La2Co5Si4 (space group Fmmm), (011) facet / ML-r2SCAN / E_surf: 1.66 J/m2
Ti5CuGa3 (space group P-62m), (0001) facet / ML-r2SCAN / E_surf: 1.90 J/m2
Ba2Si3O8 (space group P2_1/c), (100) facet / ML-r2SCAN / E_surf: 0.70 J/m2
Ti4Ni9Bi8Pd27 (space group P4/mmm), (110) facet / ML-r2SCAN / E_surf: 1.18 J/m2